Machine-learning estimates, not calculations

When P4/nmm LaOBr(001) on Pnnm RuP2(101) is calculated with estimated r2SCAN+rVV10, the work of separation (WoS) is 0.5 J m-2.

We ran estimated r2SCAN+rVV10 on tetragonal AgGaSe2(101) covered by trigonal Nd2O2S(0001) and found that its work of separation (WoS) is 0.6 J m-2.